Estimated by a model fitted to DFT

compound & functional & work of separation [J/m²] \\
\hline
TiIr$_3$(100) (Pm$\bar{3}$m) with a Sc$_2$C(01$\bar{1}$1) (P$\bar{3}$m1) overlayer & ML-predicted r2SCAN+rVV10 & 4.23 \\